Machine-learning estimates for known or invented materials (not first-principles results).

Q: What does ML-r2SCAN+U+rVV10 give for trigonal CdI6NiPb (space group P-31c, trigonal)?
A: The estimated direct gap E_g^dir is 2.00 eV.

Task: estimate the ML-r2SCAN+rVV10 result for monoclinic CeCs2La2S6 (space group P21/c, monoclinic).
Answer: estimated direct gap E_g^dir 1.37 eV

Q: What does ML-hybrid DFT (HSE06) give for TlPbPSe4 (space group Pna21)?
A: The estimated direct gap E_g^dir is 1.92 eV.

Q: What does ML-DFT (r2SCAN) give for tetragonal Ba2Cd2O7PrTl (space group P4/mmm, tetragonal) (remark: 4f levels left out)?
A: The estimated direct gap E_g^dir is 1.30 eV.

Task: estimate the ML-r2SCAN+U result for monoclinic F6GeMnZn (space group C2, monoclinic).
Answer: estimated direct gap E_g^dir 3.98 eV

Task: estimate the ML-r2SCAN0 result for orthorhombic AsCaFeO12Ti4 (space group P212121, orthorhombic).
Answer: estimated direct gap E_g^dir 3.83 eV

Q: What does ML-DFT (r2SCAN) give for K2MoI4O14 (space group C2/c)?
A: The estimated direct gap E_g^dir is 3.39 eV.

Q: What does ML-DFT (r2SCAN) give for orthorhombic H2HfO6S (space group Pnma, orthorhombic)?
A: The estimated direct gap E_g^dir is 5.62 eV.

Task: estimate the ML-r2SCAN+U result for trigonal CuF6GaNi (space group P-31c, trigonal).
Answer: estimated direct gap E_g^dir 0.98 eV

Task: estimate the ML-r2SCAN+rVV10 result for triclinic Br6PoRu (space group P1, triclinic).
Answer: estimated direct gap E_g^dir 0.79 eV

Task: estimate the ML-hybrid DFT (HSE06) result for orthorhombic Ba3O7Sn4 (space group Cmc21, orthorhombic).
Answer: estimated direct gap E_g^dir 2.05 eV

Task: estimate the ML-DFT (r2SCAN) result for monoclinic Cs2Hf2O6Pb (space group P21, monoclinic).
Answer: estimated direct gap E_g^dir 3.77 eV